{"compound": "TaTl3Po4", "space_group": "I-43m, No. 217", "method": "ML-r2SCAN+rVV10", "B0 [GPa]": 22}
{"compound": "lithium zinc vanadium sulfide Li3Zn4VS8", "space_group": "P-4, No. 81", "system": "Br-on-S substitution", "method": "ML-HSE06", "remark": "further charges may be stable", "(0/+) thermodynamic transition level above the valence band edge [eV]": 0.9}
{"compound": "TiRh3Ga2", "space_group": "Pmmm", "method": "ML-r2SCAN", "predicted bandgap energy [eV]": 0.0}
{"compound": "Si0.76Ta0.24O1.59N0.35 glass", "method": "ML-r2SCAN", "remark": "a learned potential made the glass", "predicted electronic gap counting tail states [eV]": 2.7}
{"compound": "lithium bismuth selenide LiBiSe2", "space_group": "R-3m, No. 166", "system": "(10-14)-oriented surface, from the bulk band edges", "method": "ML-HSE06", "valence band maximum below the vacuum level [eV]": 5.1}
{"compound": "(1 1 0) LiMnFeSiN4 surface", "space_group": "I-4, No. 82", "method": "ML-r2SCAN", "E_ads of NH3 (r2SCAN) [eV]": -1.2}
{"compound": "Hf2Ni2InBi intermetallic", "space_group": "I-42d, No. 122", "method": "ML-r2SCAN+rVV10", "predicted bandgap energy [eV]": 0.4}
{"compound": "amorphous Se90Ge10 oxide", "method": "ML-r2SCAN+rVV10", "remark": "a learned potential made the glass", "formation energy per atom [eV per atom]": -1.1}